Estimates from a network trained on simulations for real and hypothetical materials (not simulated directly)

We ran ML-r²SCAN on InGaSn₂Se₆ (space group No. 38) (T/K = 300) and found that its lattice thermal conductivity without isotope scattering is 0.9 W/mK.